Surrogate-model predictions

According to estimated HSE06 hybrid DFT, the tellurium–vacancy complex (Te_N–V_N) in β-Si₃N₄ has a pairing energy for Te_N⁺ + V_N⁰ → (Te_N-V_N)⁺ (isolated defects minus complex) of 1.36 eV. At the estimated HSE06 hybrid DFT level, the beryllium–beryllium complex (Beᵢ–Beᵢ) in anatase (TiO₂) shows a pairing energy for Beᵢ²⁺ + Beᵢ²⁺ → (Beᵢ-Beᵢ)⁴⁺ (isolated defects minus complex) of -0.31 eV. At the estimated HSE06 hybrid DFT level, As on Si's site next to interstitial Co in diamond cubic Si (Fd-3m) shows a pairing energy for neutral defects (isolated defects minus complex) of 0.22 eV. According to estimated HSE06 hybrid DFT, the nickel–zirconium complex (Ni_In–Zr_In) in bixbyite In₂O₃ (#206) has a pairing energy for Ni_In⁺ + Zr_In⁺ → (Ni_In-Zr_In)²⁺ (isolated defects minus complex) of -0.27 eV.